Estimates from a network trained on simulations:

crystal; symmetry; system; theory; DFT-r2SCAN CH3 adsorption energy [eV]
ScHf2Ga3C5; P63/mmc; (0001) surface; ML-r2SCAN; 0.22